| Formula | Symmetry | Method | Remark | Result |
|---|---|---|---|---|
| a-SiAsSe (atomic ratio Si:As:Se = 6:60:34) | - | ML-DFT-HSE06 | a learned potential made the glass | predicted Eg excluding tail states 1.95 eV |
| a-Si–Ta–O (29.9 at.% Si, 3 at.% Ta and 67.2 at.% O) | - | ML-DFT-r2SCAN | a learned potential made the glass | ε(0) 4.37 |
| MoPt2Si3/4H-SiC(000-1) interface | - | ML-r2SCAN with HSE06 band edges | this method failed a lab check | Schottky barrier Φn 1.27 eV |
| C4N4NiSn | P4_2/mcm | ML-DFT-r2SCAN | - | low-frequency dielectric constant 5.39 |
| Ba4CFe2O8 | C2/m | ML-DFT-r2SCAN | - | B0 79 GPa |
| Hf2Ni/BP(001) interface | - | ML-DFT-r2SCAN | - | interfacial energy 0.44 J m-2 |
| YPt3/Ge(001) interface | - | ML-r2SCAN with HSE06 band edges | this method failed a lab check | Schottky barrier Φn 0.57 eV |
| Zn0.4375Cd0.5625Se/Zn0.4375Cd0.1875Mg0.375S0.375Se0.625 heterojunction (substrate: GaSb(001)) | - | ML-HSE06+SOC | this method failed a lab check | valence band offset Ev(Zn0.4375Cd0.5625Se) − Ev(Zn0.4375Cd0.1875Mg0.375S0.375Se0.625) 0.30 eV |
| AuC16Si15 | Cm | ML-DFT-HSE06 | - | predicted bandgap 0.82 eV |
| B2InRu5Y2(2 1 0) slab | P4/mbm | ML-DFT-r2SCAN | - | work function Φ 3.85 eV |
| Cu7Fe5(2 0 1) slab | Cmmm | ML-RPBE | - | adsorption energy of atomic oxygen at the GGA-RPBE level -0.27 eV |
| AlS5Sr2Y(0 1 0) slab | Cmc2_1 | ML-DFT-r2SCAN | - | ionization potential 5.89 eV |